The numbers that follow are not calculations or measurements: all are machine-learned estimates of what the specified method would give. Some random noise has been added.

ML-estimated HSE06 puts the pair stabilization energy (energy saved by combining two neutral defects into a neutral complex) for a pair of adjacent defects in TiO2 (P42/mnm) comprising one Sb atom in place of a host O atom and an interstitial vanadium atom at about 0.0 eV.
The ML-estimated HSE06 functional places the association energy (energy released on pairing, with all species neutral) for an extra Cl atom between lattice sites and substitutional Si on the Sr site on neighbouring sites in SrTiO3 at 6.6 eV.
Question: For the Ru interstitial and Zr at an interstitial site on neighbouring sites in Y2O3 (Ia-3), what is the pair stabilization energy (energy saved by combining two neutral defects into a neutral complex) in ML-estimated HSE06? Answer: 2.34 eV.
When Co at an interstitial site in the first coordination shell of a single Ge atom replacing Sr in SrTiO3 (I4/mcm) (remark: all defects neutral) is treated with ML-estimated HSE06, the binding energy is 2.1 eV.
Question: For a single P vacancy adjacent to a single Br atom replacing P in zinc-blende GaP, what is the binding energy (drop in energy from two distant neutral defects to one neutral pair) in ML-estimated HSE06? Answer: about 1.77 eV.
Entry for the F adatom adjacent to a single Co atom replacing W in monolayer WSe2: ML-estimated HSE06 defect-pair binding energy (all species neutral, positive for attraction) = 1.3 eV.
Applied to the nearest-neighbour pair of F substituting for S and a single Mn adatom in monolayer MoS2, ML-estimated HSE06 gives the pair binding strength (energy by which the neutral pair lies below its separate neutral constituents) as about 2.3 eV.
For a defect pair in GaP with an extra H atom between lattice sites next to the Zn_i defect, the binding energy (neutral pair relative to its separate neutral parts, positive if bound) expected from ML-estimated HSE06 is 1.10 eV.
The ML-estimated HSE06 data give the association energy (energy released on pairing, with all species neutral) for interstitial vanadium immediately neighbouring Ca occupying one C site in C (Fd-3m) as 7.6 eV.
In this work, the neutral binding energy (referenced to the two isolated neutral defects, positive if pairing is favoured) for one Nb atom in an interstitial position and the Co-on-Sn substitution side by side in rutile SnO2 at the ML-estimated HSE06 level is 4.9 eV.
This section concerns substitutional Cl on the O site and the Se-on-O substitution side by side in HfSiO4, whose binding energy (cost of moving the two defects far apart, all species neutral) in ML-estimated HSE06 is 0.21 eV.
Here the complex binding energy (sum of the two neutral formation energies minus that of the neutral pair) for bixbyite Sc2O3 containing P at a site normally held by Sc and the Cl interstitial as nearest neighbours is given by ML-estimated HSE06 as about 5.2 eV.
ML-estimated HSE06 predicts the neutral-state binding energy for ZnTe (F-43m) containing a single Hf atom replacing Zn and N on the Te sublattice as nearest neighbours to be 3.1 eV.
System: a complex of Te on the O sublattice and the Cu interstitial at nearest-neighbour separation in rutile GeO2; functional: ML-estimated HSE06; pair binding strength (energy by which the neutral pair lies below its separate neutral constituents): -0.72 eV.
As for an adsorbed O atom and an adsorbed Ni atom side by side in monolayer WS2, the neutral binding energy (referenced to the two isolated neutral defects, positive if pairing is favoured) with ML-estimated HSE06 comes out at 1.8 eV.
Applied to a defect pair in WSe2 (P63/mmc) with a single Ta interstitial next to one Co atom in an interstitial position, ML-estimated HSE06 gives the neutral-state binding energy as 1.4 eV.
Evaluating the pair binding energy for a single Ni adatom and N substituting for S side by side in monolayer WS2 (remark: all defects neutral) with ML-estimated HSE06 gives about 2.3 eV.
With the ML-estimated HSE06 functional, the complex binding energy (sum of the two neutral formation energies minus that of the neutral pair) for a defect pair in monolayer MoSe2 with the H adatom next to the Ni adatom works out to 1.3 eV.
